Estimates for ideal, clean interfaces

Pnma IrSi(011) on Pnma Pd3B(010)
functional: ML-r²SCAN+rVV10
ideal work of separation (W<sub>sep</sub>): 2.9 J m⁻²

I4/m Ti5Se4(100) on Pnnm Pd2B(110)
functional: ML-r²SCAN+rVV10
ideal work of separation (W<sub>sep</sub>): 1.1 J m⁻²

Fm-3m K2SiF6(110) on Cmce BaSiN2(010)
functional: ML-r²SCAN+rVV10
ideal work of separation (W<sub>sep</sub>): 0.4 J m⁻²

film of NiSi<sub>2</sub> (111) [Fm-3m] on Nb<sub>3</sub>Pt (110) [Pm-3n]
functional: ML-r²SCAN+rVV10
ideal work of separation (W<sub>sep</sub>): 4.1 J m⁻²

CuAu (101) in contact with W-terminated tungsten carbide-type WC (0001)
functional: ML-r²SCAN+rVV10
remark: this method has passed no lab check, and failed one on pairs that react
separation work: 3.9 J m⁻²

film of FeAl<sub>3</sub>Si<sub>2</sub> (110) [Pbcn] on Y<sub>5</sub>Ge<sub>3</sub> (10-10) [P6<sub>3</sub>/mcm]
functional: ML-r²SCAN+rVV10
ideal work of separation (W<sub>sep</sub>): 2.5 J m⁻²

film of Sr<sub>3</sub>SnO (110) [Pm-3m] on WC (10-10) [P-6m2]
functional: ML-r²SCAN+rVV10
ideal work of separation (W<sub>sep</sub>): 1.6 J m⁻²

film of Re (10-10) [P6<sub>3</sub>/mmc] on TiRu (110) [Pm-3m]
functional: ML-r²SCAN+rVV10
ideal work of separation (W<sub>sep</sub>): 5 J m⁻²

film of Ag<sub>2</sub>SO<sub>4</sub> (001) [Fddd] on ZnSe (110) [F-43m]
functional: ML-r²SCAN+rVV10
ideal work of separation (W<sub>sep</sub>): 0.6 J m⁻²

film of W (111) [Im-3m] on AlAs (110) [F-43m]
functional: ML-r²SCAN+rVV10
remark: this method failed a lab check: work of separation
ideal work of separation (W<sub>sep</sub>): 3 J m⁻²

film of HoHg (110) [Pm-3m] on V<sub>2</sub>GaC (10-10) [P6<sub>3</sub>/mmc]
functional: ML-r²SCAN+rVV10
ideal work of separation (W<sub>sep</sub>): 2 J m⁻²

film of BaSnO<sub>3</sub> (100) [Pm-3m] on AgLaOS (102) [P4/nmm]
functional: ML-r²SCAN+rVV10
ideal work of separation (W<sub>sep</sub>): 1.6 J m⁻²

film of Dy (10-11) [P6<sub>3</sub>/mmc] on Zr<sub>3</sub>AlN (001) [Cmcm]
functional: ML-r²SCAN+rVV10
ideal work of separation (W<sub>sep</sub>): 2.6 J m⁻²

film of B<sub>13</sub>C<sub>2</sub> (01-12) [R-3m] on Cu<sub>3</sub>VSe<sub>4</sub> (110) [P-43m]
functional: ML-r²SCAN+rVV10
remark: this method failed a lab check: work of separation
ideal work of separation (W<sub>sep</sub>): 1.4 J m⁻²

film of InN (11-20) [P6<sub>3</sub>mc] on CdS (100) [F-43m]
functional: ML-r²SCAN+rVV10
ideal work of separation (W<sub>sep</sub>): 1.5 J m⁻²

film of ZnS (110) [F-43m] on CuAlSe<sub>2</sub> (110) [I-42d]
functional: ML-r²SCAN+rVV10
ideal work of separation (W<sub>sep</sub>): 1.3 J m⁻²

film of YZn (100) [Pm-3m] on SrZnF<sub>4</sub> (001) [I4<sub>1</sub>/a]
functional: ML-r²SCAN+rVV10
remark: this method failed a lab check: work of separation
ideal work of separation (W<sub>sep</sub>): 1.7 J m⁻²

film of Gd<sub>2</sub>BiO<sub>2</sub> (103) [I4/mmm] on RbLuS<sub>2</sub> (10-14) [R-3m]
functional: ML-r²SCAN+rVV10
remark: this method failed a lab check: work of separation
ideal work of separation (W<sub>sep</sub>): 1 J m⁻²

film of Al (100) [Fm-3m] on RbMnF<sub>3</sub> (100) [Pm-3m]
functional: ML-r²SCAN+rVV10
remark: this method failed a lab check: work of separation
ideal work of separation (W<sub>sep</sub>): 0.9 J m⁻²

film of Nb<sub>3</sub>Pt (100) [Pm-3n] on ZnAl<sub>2</sub>Te<sub>4</sub> (100) [I-4]
functional: ML-r²SCAN+rVV10
remark: this method failed a lab check: work of separation
ideal work of separation (W<sub>sep</sub>): 2.1 J m⁻²

film of Ru (10-10) [P6<sub>3</sub>/mmc] on BaAu<sub>2</sub>O<sub>4</sub> (110) [I4<sub>1</sub>/a]
functional: ML-r²SCAN+rVV10
remark: this method failed a lab check: work of separation
ideal work of separation (W<sub>sep</sub>): 2.4 J m⁻²

film of LaMg<sub>2</sub> (100) [Fd-3m] on LaCuOSe (102) [P4/nmm]
functional: ML-r²SCAN+rVV10
remark: this method failed a lab check: work of separation
ideal work of separation (W<sub>sep</sub>): 1.3 J m⁻²

film of GaN (100) [F-43m] on MgTa<sub>2</sub>O<sub>6</sub> (100) [P4<sub>2</sub>/mnm]
functional: ML-r²SCAN+rVV10
ideal work of separation (W<sub>sep</sub>): 3.3 J m⁻²

film of Pd<sub>2</sub>B (010) [Pnnm] on Nd (0001) [P6<sub>3</sub>/mmc]
functional: ML-r²SCAN+rVV10
ideal work of separation (W<sub>sep</sub>): 3.1 J m⁻²